Task: estimate the ML-r2SCAN result for La₂MgGaO₆ [R3̄].
Answer: zero point energy 54.4 meV/atom

Q: What does ML-r2SCAN give for the (010) surface of TiRh3In2 [Cmmm]?
A: The tensile surface stress averaged over directions is 2.26 N/m.

Q: What does ML-r2SCAN give for CaAgAs [P-6m2]?
A: The density is 5.56 g/cm³.

Task: estimate the ML-r2SCAN+rVV10 shifted to the HSE06 gap result for Rb₃Na₂I₃Cl₂ [I4/mmm].
Answer: refractive index at long wavelengths 1.69